Q: What does ML-r2SCAN+rVV10 with HSE06 band edges give for monolayer HfSe2 on Zr(0001) (remark: this method failed a lab check)?
A: The electron barrier height is 0.23 eV.